Estimates, from a fitted model

# ML-estimated static dielectric constant; ML-estimated Debye temperature θ_D [kelvins]; ML-estimated band gap [eV]; ML-estimated melting point [K]
Al2O2.85S0.15, 10 876 7.11 2000
VCoSO6, 9 441 2.23 1200
NaAgWO$_4$, 9 230 3.38 940
Ca$_2$Pr$_3$Fe$_5$O$_{13}$, 26 457 1.66 1800
AsMnBrO2, 11 240 3.30 920
Ni$_4$Ta$_2$S$_9$, 16 280 0.89 1400
Rb2TiI6, 10 109 0.95 760
BaNd$_2$O$_4$, 23 350 4.63 2300
Zn$_{0.6}$Hg$_{0.4}$Te, 14 177 0.86 1200
Bi$_{0.47}$Y$_{0.53}$VO$_4$, 24 373 2.62 1600
SrTb$_2$NiO$_5$, 20 381 2.44 2300
Mn$_{4.99}$Fe$_{0.01}$Tm$_5$O$_{17.05}$, 19 513 1.76 2100
Pb$_{0.94}$Cd$_{0.06}$F$_2$, 31 209 5.50 1000
CaPrCl5, 9 245 6.12 920
Sr$_{0.26}$Ca$_{0.74}$MnS$_3$, 14 326 1.48 1300
MgTiH$_2$O$_4$, 17 674 3.77 1300